# A fitted model's guesses for materials that may not exist

We ran ML-r²SCAN on an amorphous SiO₂–HfO₂ dielectric stack incorporating a layer of Sm–Dy–O with cation fractions of 75% Sm and 25% Dy (remark: a learned potential made the glass; this method failed a lab check; the HfO2 is largely crystalline) and found that its ΔV_th is -0.47 V.
We ran ML-r2SCAN with HSE06 band edges on a vanadium-on-O substitution in strontium dioxide (Pnma) (remark: further charges may be stable) and found that its (0/-) charge transition level above the VBM is 3.4 eV.
When monolayer SnSe2 on AuIn2(111) is calculated with ML-r2SCAN+rVV10 with HSE06 band edges (remark: this method failed a lab check), the n-type Schottky barrier is 0.0 eV.
When Ga₂CoNiPd₂ (P3̄m1) is calculated with ML-r2SCAN, quasi-harmonic to first order, the direction-averaged linear expansion coefficient α_L(300 K) computed with the r2SCAN functional is 14 10⁻⁶/K.
When Zr6Ir7Ga16 (Fm-3m) is calculated with ML-r²SCAN, the predicted band gap is 0.0 eV.
When CaSn on amorphous SiO2 is calculated with ML-r²SCAN (remark: a learned potential made the glass; this method failed a lab check), the effective gate work function φ_m,eff is 3.1 eV.
When CsBiTeS (R3m) is calculated with ML-HSE06, the predicted band gap is 1.7 eV.
When a film of ErSb(100) on Y₃GaO₆(110) is calculated with ML-r2SCAN+rVV10 with HSE06 band edges (remark: this method failed a lab check; 4f levels left out), the n-type Schottky barrier is 1.6 eV.
When a-Al₀.₇Y₀.₃O₀.₉₁N₀.₃₉/ML WSe₂ is calculated with ML-r2SCAN with hybrid band edges (remark: a learned potential made the glass; this method failed a lab check), the electron barrier height is 1.8 eV.
When the Ti₆Mn₅Pt(011) surface (Immm) is calculated with ML-PBEsol, the work function φ is 3.8 eV.
When the Fe₂SnCl₈(101̄) surface (C2/m) is calculated with ML-r2SCAN+U+rVV10, the ionization potential (IP) is 7.2 eV.
When Be7TeAs2P2 (P-1) is calculated with ML-DD-RSH-CAM with spin-orbit coupling, the predicted band gap is 1.3 eV.
When In4Cu3Ag2F18 (Ccce) is calculated with ML-r²SCAN, the shear modulus is 23 GPa.
We ran ML-r²SCAN on YMn₂Ge₂ (I4/mmm) and found that its predicted band gap is 0.0 eV.
We ran ML-HSE06 on VTc2Se4 (P1) and found that its predicted band gap is 0.6 eV.
We ran ML-r²SCAN on Y₃Zn₄In₄Fe₃Ni₇ (Immm) and found that its plasma energy is 2.7 eV.
We ran ML-r²SCAN on NbRe₃ on top of a-Al₂O₃ (remark: a learned potential made the glass; this method failed a lab check) and found that its effective gate work function φ_m,eff is 4.1 eV.
We ran ML-r²SCAN on a neutral N monovacancy in ditungsten nitride (Pmmn) (nitrogen chemical potential at its upper limit) and found that its defect formation energy is 1.8 eV.
We ran ML-HSE06 on a learned potential's paths on vacancy-mediated Zn self-diffusion in defect chalcopyrite zinc indium telluride (ion charge: 2, path: the easiest) and found that its migration barrier is 1.4 eV.
When Fm-3m Al(100) on P4/nmm Ba2OTe(001) is calculated with ML-r2SCAN+rVV10 with HSE06 band edges (remark: this method failed a lab check), the n-type Schottky barrier is 0.9 eV.
When TiSi₂(021) [Cmcm] on a Sr₃Sn₂O₇(100) substrate is calculated with ML-r2SCAN+rVV10 (remark: this method failed a lab check), the work per unit area to separate the interface into two free surfaces is 1.0 J/m2.
When ScCo₅Al₄ (P4/mmm) is calculated with ML-r²SCAN, the predicted band gap is 0.0 eV.
We ran ML-r2SCAN+rVV10 with HSE06 band edges on FeSe₂(101)/Bi₄Si₃O₁₂(110) and found that its valence band lineup (FeSe₂ measured from Bi₄Si₃O₁₂) is 2.1 eV.
When the interface of Ga₀.₄₃₇₅In₀.₅₆₂₅As with Al₀.₀₆₂₅Ga₀.₉₃₇₅As₀.₆₂₅Sb₀.₃₇₅ (substrate: InAs(001)) is calculated with ML-HSE06+SOC (remark: this method failed a lab check), the valence band lineup (In₀.₅₆₂₅Ga₀.₄₃₇₅As measured from Al₀.₀₆₂₅Ga₀.₉₃₇₅As₀.₆₂₅Sb₀.₃₇₅) is -0.3 eV.
We ran ML-r2SCAN+D4 on the PAsO₃(010) surface (P2₁/c) and found that its ionization potential (IP) is 6.6 eV.
We ran ML-r²SCAN on Sr2SiZrO6 (P21/c) and found that its shear modulus is 104 GPa.
We ran ML-LDA on LiZnAlS₃ (Cc) and found that its bulk modulus is 61 GPa.
When Na₂PtO₂(001)/CaMg₂As₂(0001) is calculated with ML-r2SCAN+rVV10 with HSE06 band edges, the valence band lineup (Na₂PtO₂ measured from CaMg₂As₂) is -1.5 eV.
When Hf₅Te₄ (I4/m) is calculated with ML-r²SCAN, the enthalpy of formation is -0.7 eV per atom.
We ran ML-r2SCAN+rVV10 on BeO(0001)A on a CaO(100) substrate (remark: this method failed a lab check) and found that its work per unit area to separate the interface into two free surfaces is 1.6 J/m2.
We ran ML-r2SCAN+rVV10 on Ca(111)/Y₂SiO₅(001) (X2 oxyorthosilicate structure) (remark: this method failed a lab check) and found that its reversible work per unit area to separate the interface into two free surfaces is 1.2 J/m2.
We ran ML-r2SCAN+rVV10 on Sc₁₅RhC₈ (P3m1) and found that its enthalpy of formation is -0.5 eV per atom.